Surrogate-model predictions

compound	method	remark	ideal work of separation [J m-2]
Pd(001) bonded to VSi-terminated V3Si(001) (A15 structure)	ML-estimated r²SCAN+rVV10	this method has passed no lab check, and failed one on pairs that react	4.6
tetragonal W5Si3(110) deposited on tetragonal CuGaTe2(110)	ML-estimated r²SCAN+rVV10	this method failed a lab check: work of separation	2.2
P4/mbm V3B2(110) on Fmmm Cs2P3(100)	ML-estimated r²SCAN+rVV10	this method failed a lab check: work of separation	2.2
pyrite-type PdAs2(100) deposited on tetragonal Ca4As2O(101)	ML-estimated r²SCAN+rVV10	this method failed a lab check: work of separation	1.2